1. 2L-CoSb2O3Cl2: ML-r2SCAN+rVV10 (remark: this method failed a lab check) ideal work of separation 0.301 J m-2
2. 2L-NaTi2O4(OH): ML-r2SCAN+rVV10 (remark: this method failed a lab check) ideal work of separation 0.502 J m-2